Values estimated by a neural network (not first-principles results):

| Formula | Symmetry | Case | Functional | Result |
|---|---|---|---|---|
| Cr2InNaRa2F14 | C2/c | - | ML-r2SCAN+U | energy offset ΔE to the next same-spin valence band 0.00 eV |
| Al5O2 | C2/c | - | ML-DFT (r2SCAN) | Young's modulus of elasticity 138 GPa |
| FeNaKGeO4 | P1 | - | ML-r2SCAN+U and HSE06 | optical refractive index 1.7 |
| Ga2ZnSe3S | P1 | - | ML-r2SCAN and r2SCAN+rVV10 | largest ω_LO among the polar modes 354 cm^-1 |
| CdGaPSe | R3m | - | ML-r2SCAN+rVV10 shifted to the HSE06 gap | index of refraction for c-polarized light (589 nm) 3.1 |
| Ca4Ir8As7 | P21/m | - | ML-DFT (r2SCAN) | absorptive part of the interband relative permittivity at 2 eV 16 |
| LaSrPTe | R3m | - | ML-r2SCAN+rVV10 | c-axis hole effective mass 1.0 m_0 |
| Mo3CrAu11Pt | Amm2 | - | ML-DFT (PBEsol) | magnitude of the spin polarization at the Fermi level 0 % |
| Np2O4F | R-3m | - | ML-DFT (r2SCAN) | minimum unscreened plasma frequency 0.5 eV |
| SnPb5Br12 | C2/m | - | ML-r2SCAN+rVV10 | energy separation to the next conduction band 0.5 eV |
| Ta2Cr3Fe | R-3m | - | ML-DFT (r2SCAN) | maximum local spin magnetic moment μ_spin within a sphere 2.1 μ_B |
| MoLa2O6 | Pmn21 | temp. 300 K | ML-DFT (r2SCAN) | percentage of κ_lat carried by phonon coherences 35 |
| Ti2U2CuKO12 | P21/c | - | ML-r2SCANh | V/N 14 Å^3/atom |
| ordered Na0.4Li0.6SrBr3 | C2/c | - | ML-r2SCAN shifted to the HSE06 gap+SOC | direct optical absorption coefficient α at λ = 589 nm 0 per μm |
| SnGaZn6 | P4/mmm | - | ML-DFT (r2SCAN) | daylight transmittance of a 10 nm film 13 % |
| Li2MgSnF8 | I-4 | - | ML-r2SCAN shifted to the HSE06 gap | refractive index at 589 nm 1.4 |